Neural-network predictions for materials that may not exist (not first-principles results)

ML-HSE06 run on Ta3Y2Ba6TlO18 (#87) finished: estimated band-gap energy (incl. SOC) = 4.54 eV
ML-r2SCAN+U run on AgMnMgP4O13 (#5) finished: Young's modulus E = 102 GPa